Q: What does ML-r2SCAN meta-GGA give for SrIr3Zn7 (space group R-3c)?
A: The ρλ product along the best axis is 15.6 ×10⁻¹⁶ Ω m².